According to ML-DFT-r2SCAN, melt-quenched amorphous Zr8Si12Te37S43 (at.%) (remark: a learned potential made the glass) has an ε(0) of 15.5.
According to ML-DFT-r2SCAN, monoclinic AgSc(TeO4)2 (C2/m, monoclinic) has a bulk modulus of 65 GPa.
According to ML-DFT-r2SCAN, the (100) surface of CrSb2 (I4/mcm) has a surface formation energy of 0.60 J/m2.
At the ML-r²SCAN+rVV10 with HSE06 band edges level, an Ag(111)/MgWO4(010) (wolframite structure) stack shows an Ec − EF at the interface of 0.97 eV.